Formula	Space group	Functional	Average interband dielectric loss factor ε″ over the 800–2500 nm band
orthorhombic Y4Mo3Au	Pmm2, #25	ML-r2SCAN meta-GGA	38.8